Estimates from a network trained on simulations for materials that may not exist:

Q: What does ML-r²SCAN give for Fe3MnO19Pb4Zr3 (I4mm, #107)?
A: The electronic permittivity is 7.63.

Task: estimate the ML-HSE result for C3N5Sc (P-6, #174).
Answer: electronic permittivity 3.78

Task: estimate the ML-HSE result for Co2Cr2Ge2O17V2 (P21, #4).
Answer: electronic permittivity 5.49

Task: estimate the ML-r²SCAN result for Ag10Au2Li2Se5Te2 (C2/c, #15).
Answer: electronic permittivity by r2SCAN 11.2

Q: What does ML-r²SCAN give for O9V2Zr2 (Cmce, #64)?
A: The electronic permittivity is 4.37.

Task: estimate the ML-HSE result for Cu2O4Zn (P-1, #2).
Answer: electronic permittivity 6.94

Q: What does ML-HSE06, on the structure from r2SCAN+U give for SrCa(CO3)2 (P-31c)?
A: The electronic permittivity is 2.51.

Q: What does ML-r²SCAN give for Zr2Be3SiSnGe2O15 (P21/c)?
A: The electronic permittivity by r2SCAN is 3.76.

Q: What does ML-PBEsol+U, on the structure from r2SCAN+rVV10 give for AgZnInSe3 (Cc)?
A: The electronic permittivity is 8.5.

Task: estimate the ML-r2SCAN+U+rVV10 and HSE06 result for CsMnRhCl6 (P312).
Answer: electronic permittivity 3.01

Task: estimate the ML-HSE result for CuS3ScSn (Cmc21, #36).
Answer: electronic permittivity 9.0

Task: estimate the ML-HSE result for Cu2O4V (C2/c, #15).
Answer: electronic permittivity 7.36

Task: estimate the ML-HSE result for CsCuF6Rh (Imma, #74).
Answer: electronic permittivity 2.60

Q: What does ML-HSE give for Al2Li2Mg2MoO9 (P21/c, #14)?
A: The electronic permittivity is 3.48.

Task: estimate the ML-HSE result for CuH5Sr2 (Ama2, #40).
Answer: electronic permittivity 4.38

Task: estimate the ML-r²SCAN result for CuO5Y3 (C2/m, #12).
Answer: electronic permittivity 4.36